## GaTaF6 (P42/mcm)
ML-DFT-r2SCAN results
ε∞: 2.5

## ZrCu5 on ZnO(10-10)
ML-r²SCAN with HSE06 band edges results
remark: this method failed a lab check
n-type Schottky barrier height: -0.3 eV

## Cs₂Sr₂TiNb₂O₁₀ (Ccc2)
ML-DFT-r2SCAN results
estimated electronic band gap: 2.3 eV

## Bi3AsO6 (R-3c), As migration by the vacancy mechanism, charge: 2, path: the easiest
ML-r²SCAN on a learned potential's paths results
diffusion energy barrier: 2.0 eV

## YNaOSe(001) (P4/nmm)
ML-DFT-r2SCAN results
surface energy γ: 0.5 J/m2

## Zn6TiO8 (P-1), (023) surface
ML-DFT-r2SCAN results
surface energy γ: 1.0 J/m2

## amorphous SiO2/HfO2 with an oxide layer of 50% Eu and 50% Lu, at 10.9×10¹⁴ cations/cm²
ML-DFT-r2SCAN results
remark: a learned potential made the glass; this method failed a lab check; the HfO2 is largely crystalline
threshold voltage shift: -0.35 V

## ErSb (Fm3̄m)
ML-r²SCAN+rVV10 results
G-modulus: 44 GPa

## Fd-3m LaPt2(111) on F-43m InP(111)B, fit 2
ML-r²SCAN+rVV10 results
remark: this method failed a lab check
work of separation (WoS): 2.7 J/m2

## La₂(CrO₄)₃ (C2/c)
ML-DFT-r2SCAN results
me*: 6 m₀

## RbOsBr6 (R-3m)
ML-r²SCAN+rVV10 results
estimated electronic band gap: 0.7 eV

## amorphous Ti43Si38Y19 oxide
ML-DFT-r2SCAN results
remark: a learned potential made the glass
estimated band gap Eg including band-tail states: 3.2 eV